Q: What does ML-DFT-r2SCAN give for largely disordered Ru3Zr deposited on alumina (remark: a learned potential made the glass; this method failed a lab check)?
A: The WF_eff is 4.18 eV.

Task: estimate the ML-DFT-r2SCAN result for Hf2GeO6 (I41/amd).
Answer: formation energy from the elements -3.09 eV per atom

Q: What does ML-HSE06 + SOC give for the InAsSb (6.25% Sb)/AlAsSb (75% Sb) heterojunction, strained to InP (110) (remark: this method failed a lab check)?
A: The ΔEv (InAs0.9375Sb0.0625 relative to AlAs0.25Sb0.75) is 0.01 eV.

Q: What does ML-DFT-HSE06 give for a-Ta0.74Ge0.26O2.37 (remark: a learned potential made the glass)?
A: The predicted Eg including tail states is 4.69 eV.

Q: What does ML-DFT-r2SCAN give for Ba16VGe16Si15 (Pmmn)?
A: The formation energy from the elements is -0.52 eV per atom.

Q: What does ML-DFT-r2SCAN give for monoclinic AgBaS2 (C2/c, monoclinic)?
A: The bulk modulus K is 40.1 GPa.

Task: estimate the ML-DFT-r2SCAN result for a tetragonal Ca2LaNSi(221) slab (P4/mmm, tetragonal).
Answer: E_vac − EF 2.11 eV

Task: estimate the ML-DFT-r2SCAN result for an orthorhombic AsHfSe(100) slab (Immm, orthorhombic).
Answer: E_vac − EF 5.05 eV

Task: estimate the ML-r²SCAN+rVV10 result for Al2SiTe6 (C2/c).
Answer: hole eff. mass 1.17 m0

Task: estimate the ML-r²SCAN with hybrid band edges result for amorphous La0.8Tm0.2O1.5 on GaN (remark: a learned potential made the glass; this method failed a lab check; 4f levels left out).
Answer: electron barrier height 1.65 eV

Task: estimate the ML-r²SCAN+rVV10 result for a-P0.62Si0.38O2.31 (remark: a learned potential made the glass).
Answer: Young's modulus 56 GPa

Task: estimate the ML model of the study of adsorption in HSE06+D4 (starting from r²SCAN's structures) result for a tetragonal BFe2(211) slab (I4/mcm, tetragonal).
Answer: adsorption energy E_ads of H2O calculated using HSE06 with the D4 dispersion correction -0.82 eV

Task: estimate the ML-DFT-r2SCAN result for crystalline Os3Nb on amorphous ZrO2 (remark: a learned potential made the glass).
Answer: work of separation with slabs frozen at the interface geometry 2.94 J/m²

Q: What does ML-r²SCAN+U+rVV10 give for Ca(CO3)2·4H2O (P-1)?
A: The effective mass of electrons is 4.3 m0.

Q: What does ML-DFT-r2SCAN give for In in Ag at 400 K?
A: The Gibbs energy of GB segregation is -0.14 eV.

Q: What does ML-r²SCAN+rVV10 give for orthorhombic S2Sc2Te (Immm, orthorhombic)?
A: The hole eff. mass is 0.39 m0.

Task: estimate the ML-HSE06 + SOC result for the GeSn (9.375% Sn)/AlAsP (12.5% P) heterojunction, strained to GaAs (001) (remark: this method failed a lab check).
Answer: ΔEc (AlAs0.875P0.125 relative to Ge0.90625Sn0.09375) 0.00 eV

Task: estimate the ML-r²SCAN+rVV10 result for tetragonal CdMn2Te4Zn (P-42m, tetragonal).
Answer: predicted band gap 1.81 eV

Q: What does ML-r²SCAN+rVV10 with HSE06 band edges give for Cl_{O} in melilite-type O7Pb2Si2Zn (remark: further charges may be stable)?
A: The ε(+/0) − Ev is 3.79 eV.

Q: What does ML-DFT-r2SCAN give for amorphous SiO2/HfO2 with a mixed-oxide dipole layer (75% Ga, 25% Bi) (remark: a learned potential made the glass; this method failed a lab check; the HfO2 is largely crystalline)?
A: The ΔVt is -0.164 V.

Q: What does ML-r²SCAN+rVV10 give for a-Sn0.34Te0.24Se0.42 (remark: a learned potential made the glass)?
A: The Young's modulus is 23.2 GPa.

Task: estimate the ML-DFT-r2SCAN result for CaPtGa2 (Cmcm).
Answer: Drude plasma energy ħΩ_p 5.07 eV

Task: estimate the ML-DFT-r2SCAN result for NiRu deposited on zirconia, with 2 O/nm² at the interface (remark: a learned potential made the glass).
Answer: work of separation with slabs frozen at the interface geometry 2.33 J/m²

Q: What does ML-DFT-r2SCAN give for orthorhombic CuRhTa (Imm2, orthorhombic)?
A: The formation energy from the elements is -0.34 eV per atom.

Q: What does ML-DFT-r2SCAN give for tetragonal Ca2Cu2Si (I4/mmm, tetragonal)?
A: The bulk modulus K is 56 GPa.

Task: estimate the ML-HSE06 + SOC result for Si0.8125Ge0.1875/Si0.5Ge0.5 on Ge(001) (remark: this method failed a lab check).
Answer: ΔEc (Si0.5Ge0.5 relative to Si0.8125Ge0.1875) 0.29 eV

Task: estimate the ML-DFT-HSE06 result for amorphous Si65Ta25La10 oxide (remark: a learned potential made the glass).
Answer: predicted Eg including tail states 5.29 eV

Task: estimate the ML-DFT-r2SCAN result for a-Al0.51Si0.41Ti0.08O1.745 (remark: a learned potential made the glass).
Answer: ΔEf -3.03 eV per atom

Q: What does ML-DFT-r2SCAN give for triclinic Ga4Lu3O20ScSr8 (P-1, triclinic)?
A: The predicted band gap is 4.10 eV.

Task: estimate the ML-r²SCAN+rVV10 with HSE06 band edges result for N_{Se} in monoclinic MnSe6Tl2Zr2 (C2/m, monoclinic) (growth conditions most conducive to defect formation) (remark: further charges may be stable).
Answer: formation energy ΔEf with the Fermi level at the center of the bandgap 1.03 eV

Q: What does an ML model of a dielectric-dependent hybrid + SOC give for K0.5Na0.5NbO3/PbSn0.5Ti0.5O3 on Ba0.5Pb0.5TiO3(001) (remark: this method failed a lab check)?
A: The ΔEv (K0.5Na0.5NbO3 relative to PbSn0.5Ti0.5O3) is -0.78 eV.

Q: What does ML-HSE06 + SOC give for the MgSSe (43.75% Se)/InGaAs (50% In) heterojunction, strained to GaSb (110) (remark: this method failed a lab check)?
A: The ΔEv (MgS0.5625Se0.4375 relative to In0.5Ga0.5As) is -1.88 eV.